Surrogate-model predictions

Formula & Theory & Remark & Work of separation (WoS) [J m-2] \\
\hline
cubic FeCo(110)/tetragonal ZnSiAs$_{2}$(110) interface & ML-estimated r2SCAN+rVV10 & this method failed a lab check: work of separation & 2.56 \\